Estimated by a model fitted to DFT

| Formula | Symmetry | Case | Method | Binding energy (positive if they attract) (between neutral defects) [eV] |
|---|---|---|---|---|
| 4H-silicon carbide | P63mc | Co at an interstitial site adjacent to H at an interstitial site | surrogate hybrid DFT (HSE06) | 2.56 |